Estimated by a model fitted to DFT

ML-estimated r2SCAN+rVV10 gives Pm-3m HfIr3(110) on I4/m Ti5Se4(100) a work of separation (WoS) of 3 J/m^2.

ML-estimated r2SCAN+rVV10 predicts that Al (110) on a ZnSnP2 (110) substrate (remark: this method failed a lab check: work of separation) has a work of separation (WoS) of 1.4 J/m^2.

ML-estimated r2SCAN+rVV10 predicts that the Ta3N5 (110)–Pd (001) interface (remark: this method failed its lab check) has an interfacial cleavage energy of 2.2 J/m^2.

ML-estimated r2SCAN+rVV10 predicts that SnWO4 (010) on a t-HfO2 (100) substrate has a work of separation (WoS) of 0.8 J/m^2.

ML-estimated r2SCAN+rVV10 gives Na (100) on a Pd3Sn (100) substrate a work of separation (WoS) of 1.7 J/m^2.

ML-estimated r2SCAN+rVV10 gives BeF2 (10-10) on a TlSbTe2 (0001) substrate a work of separation (WoS) of 0.3 J/m^2.

ML-estimated r2SCAN+rVV10 predicts that Pnma La2TiO5(001) on F-43m GaSb(110) has a work of separation (WoS) of 0.8 J/m^2.

ML-estimated r2SCAN+rVV10 gives Ti6O (10-10) on a SnSe (111) [Cmcm] substrate (remark: this method failed a lab check: work of separation) a work of separation (WoS) of 3.3 J/m^2.

ML-estimated r2SCAN+rVV10 gives V (100) on a Ru (10-10) substrate a work of separation (WoS) of 5.5 J/m^2.

ML-estimated r2SCAN+rVV10 gives CuAu (101) on a BiO2 (11-1) substrate (remark: this method failed a lab check: work of separation) a work of separation (WoS) of 1.2 J/m^2.

ML-estimated r2SCAN+rVV10 gives P63/m Nb3Se4(10-10) on P-6m2 InSe(0001) (remark: this method failed a lab check: work of separation) a work of separation (WoS) of 0.6 J/m^2.

ML-estimated r2SCAN+rVV10 predicts that Pt3Si (11-1) on a SrTiO3 (100) substrate (remark: this method failed a lab check: work of separation) has a work of separation (WoS) of 1.5 J/m^2.

ML-estimated r2SCAN+rVV10 predicts that WB (112) on a LaP (100) substrate (remark: this method failed a lab check: work of separation) has a work of separation (WoS) of 2.1 J/m^2.

ML-estimated r2SCAN+rVV10 gives hexagonal YSi2 (10-11) on a NiGe (001) substrate a work of separation (WoS) of 2.1 J/m^2.

ML-estimated r2SCAN+rVV10 gives Cu3Ge (100) on a Cr (110) substrate a work of separation (WoS) of 3.3 J/m^2.

ML-estimated r2SCAN+rVV10 predicts that Pm-3m MgAu(111) on P63/mmc ZrNi3(0001) has a work of separation (WoS) of 2.7 J/m^2.